Estimates for ideal, clean interfaces

| compound | functional | remark | separation work [J/m^2] |
|---|---|---|---|
| film of C49 ZrSi<sub>2</sub>(010) on orthorhombic BaI<sub>2</sub>(100) | ML-r2SCAN+rVV10 | this method failed a lab check: work of separation | 0.7 |
| film of orthorhombic NiGe(001) on monoclinic Ag<sub>2</sub>ZnSiO<sub>4</sub>(010) | ML-r2SCAN+rVV10 | this method failed a lab check: work of separation | 1.7 |
| film of rutile IrO<sub>2</sub>(100) on cubic PrN(100) | ML-r2SCAN+rVV10 | this method failed a lab check: work of separation | 2.5 |
| Fd-3m LaPt2(110) on Ia-3 La2O3(110) | ML-r2SCAN+rVV10 | this method failed a lab check: work of separation | 1.5 |
| film of hexagonal LaCu<sub>2</sub>(10-11) on tetragonal FePt(001) | ML-r2SCAN+rVV10 | - | 3.6 |
| film of orthorhombic GeS(001) on orthorhombic MgSiN<sub>2</sub>(010) | ML-r2SCAN+rVV10 | - | 0.7 |
| film of cubic Ir(100) on α-Ti<sub>3</sub>SiC<sub>2</sub>(0001) | ML-r2SCAN+rVV10 | - | 6.9 |
| film of B2 VTc(111) on cubic LuPd(110) | ML-r2SCAN+rVV10 | - | 3.3 |
| film of B2 ErMg(110) on β-Ta<sub>2</sub>N(10-10) | ML-r2SCAN+rVV10 | - | 3.3 |
| film of tetragonal SnO<sub>2</sub>(110) on cubic PbTiO<sub>3</sub>(110) | ML-r2SCAN+rVV10 | - | 1.4 |
| film of orthorhombic ZrGe<sub>2</sub>(010) on tetragonal Pd<sub>4</sub>S(100) | ML-r2SCAN+rVV10 | - | 3.9 |
| film of cubic Fe<sub>3</sub>O<sub>4</sub>(111) on cubic Pd<sub>3</sub>Sn(111) | ML-r2SCAN+rVV10 | - | 2 |
| film of cubic LaNi<sub>2</sub>(111) on γ-AgI(111)B | ML-r2SCAN+rVV10 | this method failed a lab check: work of separation | 1.6 |
| Pm-3m NdHg(110) on P-3m1 ZrSe2(0001) | ML-r2SCAN+rVV10 | this method failed a lab check: work of separation | 1.2 |
| film of cubic YZn(111) on CsCl-type SmRh(110) | ML-r2SCAN+rVV10 | - | 2.5 |
| film of α-Pt<sub>2</sub>Si(100) on rhombohedral RbLuS<sub>2</sub>(10-14) | ML-r2SCAN+rVV10 | this method failed a lab check: work of separation | 0.9 |
| film of cubic ScS(100) on perovskite GdScO<sub>3</sub>(100) | ML-r2SCAN+rVV10 | this method failed a lab check: work of separation | 1.2 |
| Cmcm Fe3Al2Si4(010) on Pmmn Cu3Sn(100) | ML-r2SCAN+rVV10 | - | 2.5 |
| film of tetragonal BiOCl(001) on antiperovskite K<sub>3</sub>OI(100) | ML-r2SCAN+rVV10 | - | 0.5 |
| film of tetragonal HfH<sub>2</sub>(101) on tetragonal CuGaSe<sub>2</sub>(103) | ML-r2SCAN+rVV10 | this method failed a lab check: work of separation | 1.5 |
| Fm-3m Rh(110) on Fdd2 Ag2O3(010) | ML-r2SCAN+rVV10 | this method failed a lab check: work of separation | 4.3 |
| film of trigonal BaZnO<sub>2</sub>(10-10) on tetragonal ZnSnAs<sub>2</sub>(101) | ML-r2SCAN+rVV10 | - | 0.9 |
| Pnnm PtGe2(110) on Fm-3m CaS(100) | ML-r2SCAN+rVV10 | this method failed a lab check: work of separation | 0.5 |
| Im-3m V(100) on P63mc MoN(10-11) | ML-r2SCAN+rVV10 | - | 4.9 |
| film of pyrochlore Bi<sub>2</sub>Ru<sub>2</sub>O<sub>7</sub>(111) on rhombohedral PdCoO<sub>2</sub>(0001) | ML-r2SCAN+rVV10 | - | 3.1 |
| film of cubic Laves phase NdPt<sub>2</sub>(110) on tetragonal InGaP<sub>2</sub>(100) [zincblende (110)] | ML-r2SCAN+rVV10 | this method failed a lab check: work of separation | 2.2 |
| film of orthorhombic Zr<sub>3</sub>AlN(001) on trigonal IrGe<sub>4</sub>(10-11) | ML-r2SCAN+rVV10 | - | 3 |
| film of α-Ta(111) on tetragonal MnAl(001) | ML-r2SCAN+rVV10 | - | 4.5 |
| film of cubic CoSi(100) on hexagonal Y<sub>5</sub>Ge<sub>3</sub>(10-10) | ML-r2SCAN+rVV10 | - | 2.9 |
| film of cubic YIr<sub>2</sub>(111) on rhombohedral HgIn(01-12) | ML-r2SCAN+rVV10 | - | 2.9 |
| P-6m2 NbN(10-10) on Fm-3m Co2MnSi(110) | ML-r2SCAN+rVV10 | - | 2.3 |
| film of fcc Pt(110) on rhombohedral RbTmS<sub>2</sub>(10-14) | ML-r2SCAN+rVV10 | this method failed a lab check: work of separation | 1.7 |